Crystal; Theory; Valence offset (film less substrate) [eV]
F-43m AlSb(100) on F-43m AlSb(100), fit 2; ML-r²SCAN+rVV10 with HSE06 band edges; 0.01
MgTe2(100) on AlGaN2(100) [wurtzite (11-20)]; ML-r²SCAN+rVV10 with HSE06 band edges; 1.97
CaPtO3(110) on Ca3SiO(110); ML-r²SCAN+rVV10 with HSE06 band edges; -1.44
P63/m LaBr3(10-10) on P42/mnm GeO2(110); ML-r²SCAN+rVV10 with HSE06 band edges; 1.30
MgGeN2(010) on CsS(010); ML-r²SCAN+rVV10 with HSE06 band edges; -1.26
Bi2O2Te(103) on cubic LaAlO3(110); ML-r²SCAN+rVV10 with HSE06 band edges; 2.48
CsBr(110) on BaSnO3(110); ML-r²SCAN+rVV10 with HSE06 band edges; 0.12
Si(110) on KI(100); ML-r²SCAN+rVV10 with HSE06 band edges; 1.85
NaBr(110) on PdP2O6(210); ML-r²SCAN+rVV10 with HSE06 band edges; 0.26
C2/m MnPS3(001) on Fm-3m NaBr(100); ML-r²SCAN+rVV10 with HSE06 band edges; 0.11
Pnma CaSc2O4(001) on I-42d ZnGeAs2(101); ML-r²SCAN+rVV10 with HSE06 band edges; -2.84
AlInAs2(100) [zincblende (110)] on MgH2(101); ML-r²SCAN+rVV10 with HSE06 band edges; 2.40
Cu2O(111) on Ba2PCl(10-14); ML-r²SCAN+rVV10 with HSE06 band edges; -0.22
CaI2(0001) on AlN(11-20); ML-r²SCAN+rVV10 with HSE06 band edges; -0.36
TaON(100) on ferroelectric orthorhombic HfO2(100), fit 2; ML-r²SCAN+rVV10 with HSE06 band edges; 1.37
F-43m InAs(110) on R-3 Zn2SiO4(21-31); ML-r²SCAN+rVV10 with HSE06 band edges; 2.72
NiTiO3(10-11) on rhombohedral MoS2(0001); ML-r²SCAN+rVV10 with HSE06 band edges; -1.59
F-43m ZnSe(110) on P-3m1 SnS2(0001); ML-r²SCAN+rVV10 with HSE06 band edges; 1.16
F-43m ZnS(110) on P4/nmm ThOSe(001); ML-r²SCAN+rVV10 with HSE06 band edges; -0.36
BaZnO2(10-10) on GaP(110); ML-r²SCAN+rVV10 with HSE06 band edges; -1.62
AgInSe2(110) on BiSe2(100); ML-r²SCAN+rVV10 with HSE06 band edges; -0.03
Fm-3m NaCl(100) on R-3m CuAlO2(01-12); ML-r²SCAN+rVV10 with HSE06 band edges; -2.45
Si(100) on BaBr2(101); ML-r²SCAN+rVV10 with HSE06 band edges; 2.79
P-1 HfZrO4(001) [baddeleyite (001)] on P63mc GaN(11-20); ML-r²SCAN+rVV10 with HSE06 band edges; -1.39